Machine-learning estimates, not calculations

We ran estimated r2SCAN on C atom at an interstitial site, q = +4 in tetragonal ZrO2 and found that its long-range migration barrier is 1.54 eV.
When Cl_N with a neighbouring V_N carrying total charge +3 in wurtzite AlN is calculated with ML-predicted r2SCAN, the rate-limiting migration barrier is 4.52 eV.